ML estimates:

ML-r2SCAN predicts that Ba2Hf3ZrAgGe3 (space group P-62m, No. 189) has a hyperbolic window width of 0.000 eV.
ML-r2SCAN gives Y3Cu2Ge4 (space group C2/m, No. 12) a hyperbolic window width of 0.000 eV.
ML-r2SCAN gives Fe2IrPt3 (space group Cmmm) a hyperbolic window width of 0.000 eV.
ML-r2SCAN predicts that Sn3Al3Ge2 (space group Cmcm, No. 63) has a hyperbolic window width of 0.000 eV.
ML-r2SCAN gives Mg2TiIn4Ga (space group I4/mmm, No. 139) a hyperbolic window width of 0.000 eV.
ML-r2SCAN predicts that SrAu10Ag (space group Pmmm, No. 47) has a hyperbolic window width of 0.000 eV.
ML-r2SCAN gives Sr4ZrZn4GaN8 (space group Pmm2) a hyperbolic window width of 0.326 eV.
ML-r2SCAN gives Mg14GaCu15Ge14Rh7 (space group P21/m, No. 11) a hyperbolic window width of 0.000 eV.
ML-r2SCAN gives LaCu5Si (space group I4/mcm) a hyperbolic window width of 0.000 eV.
ML-r2SCAN predicts that SrPdCr2Si2 (space group P-3m1) has a hyperbolic window width of 0.178 eV.
ML-r2SCAN gives URuSb2 (space group P4/nmm, No. 129) a hyperbolic window width of 0.000 eV.
ML-r2SCAN predicts that Sc3AlGa7Ag9 (space group P-6m2) has a hyperbolic window width of 0.000 eV.
ML-r2SCAN gives Zr2TaRu3 (space group Cmmm, No. 65) a hyperbolic window width of 0.000 eV.
ML-r2SCAN gives Ta2Nb5Zr (space group Ima2, No. 46) a hyperbolic window width of 0.000 eV.
ML-r2SCAN predicts that Np2SnN (space group P63/mmc, No. 194) has a hyperbolic window width of 0.000 eV.
ML-r2SCAN gives Ni3InGe2 (space group I4/mmm, No. 139) a hyperbolic window width of 0.000 eV.
ML-r2SCAN gives ScPdP2 (space group Fmm2, No. 42) a hyperbolic window width of 0.000 eV.
ML-r2SCAN gives Ta2CuCr (space group P4/mmm, No. 123) a hyperbolic window width of 0.000 eV.
ML-r2SCAN predicts that TeCr2B (space group R-3m, No. 166) has a hyperbolic window width of 0.000 eV.
ML-r2SCAN gives W3Nb2Ir (space group Cmmm) a hyperbolic window width of 0.000 eV.
ML-r2SCAN gives Ti6NbZr2 (space group P-3m1, No. 164) a hyperbolic window width of 0.000 eV.
ML-r2SCAN predicts that Y3MgPd2 (space group C2/m) has a hyperbolic window width of 0.000 eV.
ML-r2SCAN gives Zr4SiW3 (space group P4/mmm, No. 123) a hyperbolic window width of 0.000 eV.
ML-r2SCAN gives Ba2Zn3Ga6MoPt4 (space group Pmmm, No. 47) a hyperbolic window width of 0.000 eV.
ML-r2SCAN gives Ir6In2As (space group P-62m, No. 189) a hyperbolic window width of 0.000 eV.
ML-r2SCAN predicts that La2NiSi3 (space group Fmmm, No. 69) has a hyperbolic window width of 0.000 eV.
ML-r2SCAN predicts that Ta2MgAu4In (space group R-3m, No. 166) has a hyperbolic window width of 0.000 eV.
ML-r2SCAN gives Sr2CuSn3 (space group Fmmm, No. 69) a hyperbolic window width of 0.000 eV.
ML-r2SCAN gives Sr5Li5Zn6B4As5 (space group I4mm, No. 107) a hyperbolic window width of 0.268 eV.
ML-r2SCAN predicts that Sc5Pt2Bi (space group I4/mcm, No. 140) has a hyperbolic window width of 0.000 eV.
ML-r2SCAN gives Ba6Zn2P7 (space group C2/m, No. 12) a hyperbolic window width of 0.203 eV.
ML-r2SCAN predicts that Nb2Pd3Sn (space group C2/m, No. 12) has a hyperbolic window width of 0.000 eV.